ML-DD-RSH-CAM gives Vac_S in orthorhombic Ba1 Hf1 S3 (Pnma) (remark: further charges may be stable) an ε(+/0) − Ev of 2.14 eV. ML-HSE06 gives C_H in triclinic C10H11ClO2 (P-1) (remark: further charges may be stable) an ε(+/0) − Ev of 1.59 eV. ML-r²SCAN+rVV10 with HSE06 band edges gives Br_i in rhombohedral ordered BaBr0.5Cl1.5 (R-3m) (remark: further charges may be stable) an ε(+/0) − Ev of 2.00 eV. ML-DD-RSH-CAM gives Pd on Co's site in CoPdF6 (R-3) (remark: further charges may be stable) an ε(+/0) − Ev of 2.36 eV. ML-HSE06 predicts that Sr_i in trigonal Cs1 F6 Ga1 Sr1 (P312) (remark: further charges may be stable) has an ε(+/0) − Ev of 7.05 eV. ML-HSE06 gives Be_Rh in cubic Be1 O4 Rh2 (Fd-3m) (remark: further charges may be stable) an ε(+/0) − Ev of 0.15 eV. ML-r²SCAN with HSE06 band edges gives Zn_Al in monoclinic ordered Ga0.75Al0.25N (Cm) (remark: further charges may be stable) an ε(+/0) − Ev of 0.14 eV. ML-r²SCAN with HSE06 band edges gives Mg_i in trigonal Ca2 Mg1 S2 Se1 (P3m1) (remark: further charges may be stable) an ε(+/0) − Ev of 3.10 eV. ML-HSE06 predicts that Sr_i in tetragonal Hf3 O10 Sr4 (I4/mmm) (remark: further charges may be stable) has an ε(+/0) − Ev of 5.19 eV. ML-HSE06 predicts that a vanadium-on-Cd substitution in orthorhombic Cd1 Cu2 Se2 Si1 Te2 (Fmm2) (remark: further charges may be stable) has an ε(+/0) − Ev of 0.16 eV. ML-r²SCAN+rVV10 with HSE06 band edges predicts that As_S in orthorhombic Hf1 P2 S6 (Fdd2) (remark: further charges may be stable) has an ε(+/0) − Ev of 0.90 eV. ML-r²SCAN with HSE06 band edges gives Al_Mg in orthorhombic F4 Mg1 Sr1 (Cmc21) (remark: further charges may be stable) an ε(+/0) − Ev of 8.18 eV. ML-HSE06 gives O_i in monoclinic Ge1 O1 Se1 (C2) (remark: further charges may be stable) an ε(+/0) − Ev of 0.55 eV. ML-r²SCAN with HSE06 band edges predicts that Y on Cd's site in CdGa4P4S (R3m) (remark: further charges may be stable) has an ε(+/0) − Ev of 2.21 eV. ML-HSE06 gives F_Se in orthorhombic Cu1 In1 Se3 Zr1 (Cmcm) (remark: further charges may be stable) an ε(+/0) − Ev of 0.79 eV. ML-DD-RSH-CAM predicts that interstitial H in Au2O(SeO3)2 (Pba2) (remark: further charges may be stable) has an ε(+/0) − Ev of 2.63 eV. ML-r²SCAN with HSE06 band edges gives N on O's site in Ba2YSbO6 (Fm-3m) (remark: further charges may be stable) an ε(+/0) − Ev of 1.35 eV. ML-r²SCAN with HSE06 band edges predicts that S_N in monoclinic ordered Al0.75Ga0.25N (Cm) (remark: further charges may be stable) has an ε(+/0) − Ev of 4.68 eV. ML-r²SCAN with HSE06 band edges gives Cs on O's site in SrGaMgTaO6 (Pc) (remark: further charges may be stable) an ε(+/0) − Ev of 4.28 eV. ML-r²SCAN with HSE06 band edges gives I_O in monoclinic Ga2 O4 Sr1 (P21/c) (remark: further charges may be stable) an ε(+/0) − Ev of 4.20 eV. ML-r²SCAN+rVV10 with HSE06 band edges gives O on Pb's site in Pb2O3 (R-3) (remark: further charges may be stable) an ε(+/0) − Ev of 0.86 eV. ML-HSE06 gives F_O in monoclinic Al1 O4 W1 (C2/m) (remark: further charges may be stable) an ε(+/0) − Ev of 1.73 eV. ML-HSE06 gives Rh_O in monoclinic Bi2 O6 S1 (C2/c) (remark: further charges may be stable) an ε(+/0) − Ev of 1.44 eV. ML-r²SCAN+rVV10 with HSE06 band edges predicts that I_Se in orthorhombic Al1 Ga1 Se5 Sr2 (Cmc21) (remark: further charges may be stable) has an ε(+/0) − Ev of 2.21 eV. ML-HSE06 gives interstitial H in BiVO4 (Pbcn) (remark: further charges may be stable) an ε(+/0) − Ev of 2.34 eV. ML-r²SCAN with HSE06 band edges predicts that S_N in cubic Bi1 Ca3 N1 (Pm-3m) (remark: further charges may be stable) has an ε(+/0) − Ev of 0.98 eV. ML-HSE06 predicts that Y_O in monoclinic O2 Th1 (P21/c) (remark: further charges may be stable) has an ε(+/0) − Ev of 4.28 eV. ML-r²SCAN with HSE06 band edges predicts that O on N's site in BaMg2N2 (I4/mcm) (remark: further charges may be stable) has an ε(+/0) − Ev of 2.30 eV. ML-r²SCAN+rVV10 with HSE06 band edges gives Li_Mg in rhombohedral ordered MgBr0.5Cl1.5 (R-3m) (remark: further charges may be stable) an ε(+/0) − Ev of 0.66 eV. ML-r²SCAN with HSE06 band edges predicts that S_Ge in orthorhombic Ge1 Pd1 S3 (Pnnm) (remark: further charges may be stable) has an ε(+/0) − Ev of 0.85 eV. ML-r²SCAN+rVV10 with HSE06 band edges predicts that Fe_Al in monoclinic ordered AgAlTe1.5S0.5 (C2) (remark: further charges may be stable) has an ε(+/0) − Ev of 0.07 eV. ML-r²SCAN with HSE06 band edges gives F on S's site in SiS2 (I-42d) (remark: further charges may be stable) an ε(+/0) − Ev of 2.13 eV.